Properties predicted by machine learning for known or invented materials (not simulated directly).

- Ag$_{5}$Ca$_{7}$Ge$_{8}$Pd$_{35}$Y (space group P2$_{1}$/m): ML-r2SCAN predicted energy gap 0.00 eV
- BeGa$_{2}$Rh$_{2}$ (01-11) surface (space group P-3m1): ML-PBEsol surface formation energy 1.48 J/m2
- Mg2Ti3O8 (space group P63mc), interstitial H, in the growth that favours it most: ML-r2SCAN with HSE06 band edges (remark: further charges may be stable) defect formation energy at mid-gap -0.66 eV
- C2/m NbSb2(10-1) on P63/mmc WSe2(0001): ML-r2SCAN+rVV10 (remark: this method failed a lab check) work of separation 0.30 J/m2
- Mg$_{2}$PSe (space group R3m), Se vacancy defect, in the growth that favours it most: ML-r2SCAN+rVV10 with HSE06 band edges (remark: further charges may be stable) defect formation energy at mid-gap 1.18 eV
- BiCs$_{2}$TeY (space group Pbcm), C incorporated on the Te sublattice: ML-r2SCAN+rVV10 with HSE06 band edges (remark: further charges may be stable) (0/−1) acceptor level above the valence band 0.75 eV
- Na3CdF6 (space group C2/c): ML-HSE06 predicted energy gap 0.81 eV
- NVZr$_{2}$ (space group P4/nmm): ML-r2SCAN shear modulus G 81 GPa
- LuMo$_{2}$NaO$_{8}$ (space group C2/c): ML-r2SCAN ε$_{∞}$ 4.22
- AgZn2PS4 (space group Pmn21): ML-r2SCAN+rVV10 directionally averaged lattice thermal conductivity κ$_{l}$ at room temperature for a monoisotopic composition (Peierls–Boltzmann equation, r2SCAN) 2.23 W/m·K
- Co$_{2}$FeAl(100) on a Lu$_{2}$O$_{3}$(100) substrate: ML-r2SCAN+rVV10 (remark: this method failed a lab check) work of separation 1.74 J/m2
- Fm-3m TiN(100) on P42/nmc ZrO2(001), fit 3: ML-r2SCAN+rVV10 with HSE06 band edges (remark: this method failed a lab check) n-type barrier height 0.85 eV
- HgBe4TeSe3 (space group Cm): ML-r2SCAN and r2SCAN+rVV10 static ε$_{r}$ 10.0
- Zr in Ag at 650 K: ML-r2SCAN intergranular segregation free energy -0.14 eV
- HfZrSiO$_{x}$ glass (Hf:Zr:Si = 60:34:6): ML-r2SCAN with HSE06's shift (remark: a learned potential made the glass; this method failed a lab check) predicted band gap energy by the Tauc method 5.29 eV
- Zr-Hf-O-N glass (cation ratio Zr:Hf = 61:39, N/(N+O) = 0.42): ML-r2SCAN+rVV10 (remark: a learned potential made the glass) elastic modulus (E) 155 GPa